Estimates for ideal, clean interfaces

Q: What does surrogate r2SCAN+rVV10 give for CrB-type TaB (010) on top of monoclinic Ga2Se3 (010) (remark: this method failed a lab check: work of separation)?
A: The ideal work of separation (W_sep) is 2.76 J m-2.

Task: estimate the surrogate r2SCAN+rVV10 result for P4/nmm Ta2Se(001) on I41md TaP(001).
Answer: ideal work of separation (W_sep) 2.64 J m-2

Task: estimate the surrogate r2SCAN+rVV10 result for tetragonal Pd4S (001) on top of tetragonal Zr3Te (100).
Answer: ideal work of separation (W_sep) 4.1 J m-2

Task: estimate the surrogate r2SCAN+rVV10 result for cubic Laves phase NdPt2 (110) on top of cubic ZnS (100) (remark: this method failed a lab check: work of separation).
Answer: ideal work of separation (W_sep) 1.88 J m-2

Task: estimate the surrogate r2SCAN+rVV10 result for rhombohedral Bi2Te2S (0001) on top of cubic PbSe (100).
Answer: ideal work of separation (W_sep) 0.32 J m-2

Task: estimate the surrogate r2SCAN+rVV10 result for I4/mcm Mo2B(211) on C2/m Zn2V2O7(110) (remark: this method failed a lab check: work of separation).
Answer: ideal work of separation (W_sep) 2.05 J m-2

Task: estimate the surrogate r2SCAN+rVV10 result for cubic Laves phase YPt2 (111) on top of kagome CoSn (0001).
Answer: ideal work of separation (W_sep) 3.52 J m-2

Q: What does surrogate r2SCAN+rVV10 give for Fm-3m Ag(111) on Pm-3m HoRh(111)?
A: The ideal work of separation (W_sep) is 2.45 J m-2.

Q: What does surrogate r2SCAN+rVV10 give for Pa-3 PdSb2(100) on I4/mmm TaNi2(112)?
A: The ideal work of separation (W_sep) is 3.32 J m-2.

Task: estimate the surrogate r2SCAN+rVV10 result for MAX-phase Ti2GaN (0001) on top of hexagonal Ti2AlC (0001).
Answer: ideal work of separation (W_sep) 4.91 J m-2

Task: estimate the surrogate r2SCAN+rVV10 result for β-Mo2N (001) on top of B2 ErMg (100).
Answer: ideal work of separation (W_sep) 3.08 J m-2

Q: What does surrogate r2SCAN+rVV10 give for R-3 Mo3Te4(01-12) on Pm-3m PdCu3(110)?
A: The ideal work of separation (W_sep) is 1.47 J m-2.

Q: What does surrogate r2SCAN+rVV10 give for antiperovskite Ti3AlC (100) on top of monoclinic Al2O3 (100) (remark: this method failed a lab check: work of separation)?
A: The ideal work of separation (W_sep) is 2.16 J m-2.

Task: estimate the surrogate r2SCAN+rVV10 result for Cu (001) bonded to Y2SiO5 (001) (X2 oxyorthosilicate structure) (remark: this method failed a lab check: a work of adhesion's change between two substrates).
Answer: separation work 1.03 J m-2

Q: What does surrogate r2SCAN+rVV10 give for rhombohedral KYS2 (10-14) on top of rhombohedral CuAlO2 (01-12)?
A: The ideal work of separation (W_sep) is 0.64 J m-2.

Q: What does surrogate r2SCAN+rVV10 give for Fd-3m TiW(111) [bcc (111)] on I-42m V3S(110)?
A: The ideal work of separation (W_sep) is 3.92 J m-2.

Q: What does surrogate r2SCAN+rVV10 give for orthorhombic YGe (111) on top of δ-Ni2Si (100)?
A: The ideal work of separation (W_sep) is 2.92 J m-2.

Q: What does surrogate r2SCAN+rVV10 give for orthorhombic Pd7Se4 (110) on top of hexagonal Mo2GaC (0001)?
A: The ideal work of separation (W_sep) is 3.79 J m-2.

Task: estimate the surrogate r2SCAN+rVV10 result for rhombohedral NiS (11-20) on top of antifluorite K2Te (111) (remark: this method failed a lab check: work of separation).
Answer: ideal work of separation (W_sep) 0.41 J m-2

Q: What does surrogate r2SCAN+rVV10 give for P213 CoSi(100) on Pm-3m RbMnF3(100) (remark: this method failed a lab check: work of separation)?
A: The ideal work of separation (W_sep) is 1.17 J m-2.

Task: estimate the surrogate r2SCAN+rVV10 result for hexagonal Si3N4 (10-10) on top of tetragonal Na2HgO2 (001).
Answer: ideal work of separation (W_sep) 1.5 J m-2

Task: estimate the surrogate r2SCAN+rVV10 result for cubic HfO2 (110) on top of B1 NaI (110).
Answer: ideal work of separation (W_sep) 0.77 J m-2

Q: What does surrogate r2SCAN+rVV10 give for sulvanite-type Cu3VSe4 (100) on top of orthorhombic perovskite NaMgF3 (101)?
A: The ideal work of separation (W_sep) is 0.63 J m-2.

Task: estimate the surrogate r2SCAN+rVV10 result for tetragonal ScVO4 (101) on top of tetragonal BaHI (001).
Answer: ideal work of separation (W_sep) 0.3 J m-2

Q: What does surrogate r2SCAN+rVV10 give for orthorhombic NiGe (101) on top of orthorhombic Ir2Si (010)?
A: The ideal work of separation (W_sep) is 3.61 J m-2.

Q: What does surrogate r2SCAN+rVV10 give for trigonal PtSe2 (0001) on top of cubic Rb2PbCl6 (111) (remark: this method failed a lab check: work of separation)?
A: The ideal work of separation (W_sep) is 0.31 J m-2.

Task: estimate the surrogate r2SCAN+rVV10 result for face-centered cubic Ag (100) on top of γ′-Cu3Al (100).
Answer: ideal work of separation (W_sep) 2.42 J m-2

Q: What does surrogate r2SCAN+rVV10 give for I4/mmm HfH2(101) on P4/mmm TiAl(101)?
A: The ideal work of separation (W_sep) is 2.97 J m-2.

Q: What does surrogate r2SCAN+rVV10 give for I41/amd TbVO4(110) on Fm-3m KCl(100)?
A: The ideal work of separation (W_sep) is 0.35 J m-2.

Task: estimate the surrogate r2SCAN+rVV10 result for Cmcm ZrSi(010) on I-42m Cu2CdGeTe4(001) (remark: this method failed a lab check: work of separation).
Answer: ideal work of separation (W_sep) 1.25 J m-2

Q: What does surrogate r2SCAN+rVV10 give for I4/mcm W2B(101) on P63/mmc Nd(0001)?
A: The ideal work of separation (W_sep) is 3.42 J m-2.

Task: estimate the surrogate r2SCAN+rVV10 result for tetragonal CdAs2 (110) on top of rhombohedral RbErS2 (10-14).
Answer: ideal work of separation (W_sep) 0.66 J m-2